ML-r²SCAN predicts that Ag₃Sn/zinc telluride (001) has an interfacial energy of 0.56 J m-2.